Estimates only: a machine-learned model predicted what each named method would give, and no value below is a calculation or measurement. Some random noise has been added.

We consider the HfNi₂Si₂ (relaxed from COD 1539240)/Si(111) interface with substitutional aluminum on the Si site (remark: an idealized interface), for which the ML-r2SCAN meta-GGA interface segregation energy is about -0.8 eV.
In the ML-r2SCAN meta-GGA description of interstitial boron at the junction of Cr₃Si and Si(001) (remark: an idealized interface), the best-site segregation energy is -1.7 eV.
For interstitial ruthenium at the Ge(110) face beneath a layer of C₄₉-TiSi₂ (remark: an idealized interface), the ML-r2SCAN meta-GGA dopant segregation energy is -2.9 eV.
With the ML-r2SCAN meta-GGA functional, the segregation energy per dopant atom for the Se_Si substitutional defect at the boundary between Si(111) and a film of ScPt₃ (remark: an idealized interface) works out to about -1.85 eV.
With ML-r2SCAN meta-GGA, the segregation energy (final minus initial energy as the dopant leaves the semiconductor interior for the best interface site) for the Mn_i defect at the a-Lu₀.₈Ti₀.₂O₁.₆/Si(001) interface (remark: an idealized interface; a learned potential made the glass) is 0.38 eV.
For the W/SiGe(110) interface with the titanium interstitial (remark: an idealized interface), the ML-r2SCAN meta-GGA bulk-to-interface transfer energy (dopant energy at the best interface site minus that in the semiconductor) is -2.5 eV.
We report the ML-r2SCAN meta-GGA segregation energy per atom (most stable interface position minus a position inside the semiconductor) for one carbon atom in place of a host Si atom sitting between the Y₅Ge₃ film and the Si(001) surface (remark: an idealized interface) as -0.78 eV.
If ML-r2SCAN meta-GGA is used for a single platinum interstitial at the buried interface of Re-covered Si(111) (remark: an idealized interface), the resulting segregation energy per dopant atom is -2.9 eV.
ML-r2SCAN meta-GGA predicts the segregation energy (dopant energy at the best interface site minus that inside the semiconductor) for the Be_Si substitutional defect sitting between the RhSn film and the Si(111) surface (remark: an idealized interface) to be -1.69 eV.
